Estimated by a model fitted to DFT

| compound | case | theory | binding energy ((Mo(Hf)–Sr(Hf))′ from Mo(Hf)• + Sr(Hf)′′, positive means attraction) [eV] |
|---|---|---|---|
| baddeleyite-type HfO₂ | Mo(Hf)–Sr(Hf) | ML-estimated HSE | 0.69 |